amorphous ZrO2-CaO-B2O3 (molar ratio 43.2:43.2:13.6)
functional: ML-DFT-r2SCAN
remark: a learned potential made the glass
static k value: 14.7

amorphous Ti47La21Nb17W15 oxide
functional: ML-DFT-r2SCAN
remark: a learned potential made the glass
static k value: 24.1

amorphous Y30.1Ta4.1Zr3.4O62.3
functional: ML-DFT-r2SCAN
remark: a learned potential made the glass
static k value: 19.8

amorphous SiAsSe (atomic ratio Si:As:Se = 25:57:18)
functional: ML-DFT-r2SCAN
remark: a learned potential made the glass
static k value: 10.6

amorphous Ga23.2Ge8.1Na5.7In3.7O59.3
functional: ML-DFT-r2SCAN
remark: a learned potential made the glass
static k value: 10.4

amorphous Ge13Si40Bi29S18
functional: ML-DFT-r2SCAN
remark: a learned potential made the glass
static k value: 20.5

amorphous Ge62B20Sc18 oxynitride with 17% N
functional: ML-DFT-r2SCAN
remark: a learned potential made the glass
static k value: 9.0

amorphous GeAsTe (atomic ratio Ge:As:Te = 25:11:64)
functional: ML-DFT-r2SCAN
remark: a learned potential made the glass
static k value: 24.8

amorphous Zr15.5Sc13.3Al8.1O63.1
functional: ML-DFT-r2SCAN
remark: a learned potential made the glass
static k value: 19.4

amorphous SiN0.389 (2.373 g/cm3)
functional: ML-DFT-r2SCAN
remark: a learned potential made the glass
static k value: 13.9

amorphous La31.6Al8.4O60
functional: ML-DFT-r2SCAN
remark: a learned potential made the glass
static k value: 23.3

amorphous SnInSe (atomic ratio Sn:In:Se = 20:19:61)
functional: ML-DFT-r2SCAN
remark: a learned potential made the glass
static k value: 24.3